Estimated by a model fitted to DFT

ML-predicted r2SCAN+rVV10 run on Pnma YScO3(110) on Pbcm TlF(100) finished: ideal work of separation = 0.7 J m⁻²
ML-predicted r2SCAN+rVV10 run on Cmcm ZrTe5(010) on P63/mmc Ti2AlN(10-10) finished: ideal work of separation = 1.1 J m⁻²
ML-predicted r2SCAN+rVV10 run on P4mm PbTiO3(210)/Fm-3m LiBr(100) junction finished: ideal work of separation = 0.9 J m⁻²
ML-predicted r2SCAN+rVV10 run on I4/mcm Ir3Si(101)/P6222 NbSi2(10-11) junction finished: ideal work of separation = 4.4 J m⁻²
ML-predicted r2SCAN+rVV10 run on P6/mmm SrPd5(0001)/R-3 CaSnO3(01-12) junction (remark: this method failed a lab check: work of separation) finished: ideal work of separation = 1.4 J m⁻²
ML-predicted r2SCAN+rVV10 run on Pm-3m LaMg(100)/R-3m Ba3Nb2O8(01-12) junction (remark: this method failed a lab check: work of separation) finished: ideal work of separation = 1 J m⁻²
ML-predicted r2SCAN+rVV10 run on Fm-3m PbS(100)/Pmna PdP2O6(010) junction finished: ideal work of separation = 0.6 J m⁻²
ML-predicted r2SCAN+rVV10 run on Pbam Y4C5(010)/R-3m KSmS2(10-14) junction (remark: this method failed a lab check: work of separation) finished: ideal work of separation = 1 J m⁻²
ML-predicted r2SCAN+rVV10 run on Fm-3m La(100)/C2/m TaSb2(10-1) junction finished: ideal work of separation = 2.5 J m⁻²
ML-predicted r2SCAN+rVV10 run on P-62m Pd2Si(10-10)/Pm-3m AuZn(110) junction finished: ideal work of separation = 2.6 J m⁻²
ML-predicted r2SCAN+rVV10 run on P6/mmm SrPd5(11-21) on Fm-3m ZrB12(111) finished: ideal work of separation = 3.7 J m⁻²
ML-predicted r2SCAN+rVV10 run on Pm-3n V3Sb(100)/R-3c GaF3(10-14) junction (remark: this method failed a lab check: work of separation) finished: ideal work of separation = 1.9 J m⁻²
ML-predicted r2SCAN+rVV10 run on I-42d CuAlSe2(110) on P-4m2 AlGaAs2(100) [zincblende (110)] finished: ideal work of separation = 1.5 J m⁻²
ML-predicted r2SCAN+rVV10 run on Fm-3m YB12(110)/F-43m ScNiBi(110) junction (remark: this method failed a lab check: work of separation) finished: ideal work of separation = 2.7 J m⁻²
ML-predicted r2SCAN+rVV10 run on Fddd TiSi2(001)/Im-3m Nb(110) junction finished: ideal work of separation = 4.4 J m⁻²
ML-predicted r2SCAN+rVV10 run on Cmcm VB(001) on I4/mmm VNi3(112) finished: ideal work of separation = 5.1 J m⁻²
ML-predicted r2SCAN+rVV10 run on P42/mnm RuO2(100) on Fm-3m VH2(111) finished: ideal work of separation = 3 J m⁻²
ML-predicted r2SCAN+rVV10 run on Cmce Ga(111)/Pm-3m TmTl(110) junction finished: ideal work of separation = 1.9 J m⁻²
ML-predicted r2SCAN+rVV10 run on Fm-3m Pt(111) on P213 ZrOS(110) (remark: this method failed a lab check: work of separation) finished: ideal work of separation = 1.8 J m⁻²
ML-predicted r2SCAN+rVV10 run on TiAl-terminated antiperovskite-structured Ti3AlN(111)–Tl(0001) interface (remark: this method has passed no lab check, and failed one on pairs that react) finished: ideal work of separation = 1.8 J m⁻²
ML-predicted r2SCAN+rVV10 run on Pm-3m BaNbO3(110)/Pnma MoO3(100) junction (remark: this method failed a lab check: work of separation) finished: ideal work of separation = 1.9 J m⁻²
ML-predicted r2SCAN+rVV10 run on Pm-3m TmAu(110) on I4/m Ti5Te4(100) finished: ideal work of separation = 1.1 J m⁻²
ML-predicted r2SCAN+rVV10 run on Si3N4(0001) (α-silicon nitride type)–Cu(001) interface (remark: this method failed its lab check) finished: ideal work of separation = 1.9 J m⁻²
ML-predicted r2SCAN+rVV10 run on Fm-3m YSe(100)/Pm-3m RuAl(110) junction finished: ideal work of separation = 2.2 J m⁻²
ML-predicted r2SCAN+rVV10 run on Im-3m Ta(110)/Cmc21 Rb2S3(110) junction (remark: this method failed a lab check: work of separation) finished: ideal work of separation = 1.7 J m⁻²
ML-predicted r2SCAN+rVV10 run on C2/m CuNbO3(021)/Pnma SrCaSi(001) junction finished: ideal work of separation = 2.1 J m⁻²
ML-predicted r2SCAN+rVV10 run on Ti-terminated 211 MAX-structured Ti2AlN(0001)–Zr(0001) interface (remark: this method has passed no lab check, and failed one on pairs that react) finished: ideal work of separation = 4.1 J m⁻²
ML-predicted r2SCAN+rVV10 run on Cmc21 SrBi2Ta2O9(100)/Fd-3m Si(110) junction finished: ideal work of separation = 2.3 J m⁻²
ML-predicted r2SCAN+rVV10 run on P63/mmc Re(10-10)/P63/mcm Nb5N6(10-10) junction finished: ideal work of separation = 3.8 J m⁻²
ML-predicted r2SCAN+rVV10 run on P6/mmm YSi2(10-10)/Fm-3m Na2Se(111) junction (remark: this method failed a lab check: work of separation) finished: ideal work of separation = 0.4 J m⁻²
ML-predicted r2SCAN+rVV10 run on Cmcm ScSi(001)/Pm-3m SrTl(111) junction finished: ideal work of separation = 1.5 J m⁻²
ML-predicted r2SCAN+rVV10 run on Pm-3m ScPd3(110)/Fd-3m La2Zr2O7(110) junction (remark: this method failed a lab check: work of separation) finished: ideal work of separation = 1.4 J m⁻²